Estimates, from a fitted model

For each compound: ML-estimated lattice constant a [Å]; ML-estimated shear modulus [GPa]
cubic MnNi0.1Cu0.9Sb (F-43m) | 6.66 35.8
trigonal SnS0.71Te1.29 (P-3m1) | 3.921 15.5
cubic Hf0.64Zr0.36C (Fm-3m) | 4.286 182
cubic Au3Sn2Mo3P6 (I-43m) | 7.92 52
CuTi1.77Fe0.23S4 (Fd-3m) | 10.66 35.1
CaGeN2 (R-3m) | 4.147 65
hexagonal Dy3BTeO9 (P6_3) | 8.69 65
ErZr4In (P6/mmm) | 6.96 42.8